According to ML-r2SCAN meta-GGA, V15WC8 [Cm] has a bulk modulus of 250 GPa.
At the ML-r2SCAN+rVV10 level, tetragonal SnGa2CdAs4 [I-42m, no. 121] shows a bulk modulus of 65 GPa.
At the ML-r2SCAN meta-GGA level, monoclinic Zn2Ba [C2/m, no. 12] shows a bulk modulus of 28.5 GPa.
At the ML-r2SCAN+U level, SrMgMnAgMo5O16 [R3m] shows a bulk modulus of 155 GPa.